Estimates, from a fitted model

# ML-estimated thermal conductivity λ [W/(m K)]; ML-estimated characteristic Debye temperature [K]; ML-estimated formation enthalpy [eV/atom]
Tb3B5O12: 6.9, 639, -3.3
lanthanum sulfobromide: 1.09, 224, -2.5
Co(SeO3)F: 1.88, 352, -1.3
K3VSe4: 0.87, 159, -1.1
Sc2Si2Se7: 2.23, 232, -1.2
LiBi0.8Lu0.2Br4 (I41/a, #88): 0.372, 138, -1.2
Te2CCl12: 0.62, 145, -0.50
ZnSiSb2: 12.8, 280, -0.06
RbBi(WO4)2: 1.36, 276, -2.1
Ag0.9K0.1Cl: 0.342, 146, -0.78
Cd2Ge: 12.1, 231, 0.01
CaZn9Fe2Te3O22: 2.40, 468, -1.7
Ba2Ag2AsSi0.06P0.94: 1.81, 238, -0.8
Mg(BTe2)2: 3.91, 200, -0.22
Sc0.05La0.95N: 3.21, 362, -1.6
TaTiP: 18.4, 429, -1.0
Mg2Ge0.9Si0.1: 4.26, 489, -0.35
CsMgSb: 2.25, 184, -0.69
MoNF: 18.3, 464, -1.3
Ca0.9Mg0.1CO3: 2.43, 502, -2.5
NiAs3: 16.2, 328, -0.19
TbSbS3: 0.93, 242, -1.3
KY(SO4)2: 2.47, 377, -2.4
Nd2Sn2S7: 1.06, 293, -1.4
CaNaSb: 2.18, 267, -0.9
Cd2Si: 7.4, 273, 0.02
Cr5CoP3: 5.2, 519, -0.52
Dy2Zr2O7: 1.94, 517, -3.8
Rb0.03K0.97Br: 2.81, 167, -2.0
Mn3Ge2Se6: 2.73, 196, -0.60
Cs3W2O2F11: 0.72, 156, -2.9
Cs3NaS2: 0.62, 145, -1.3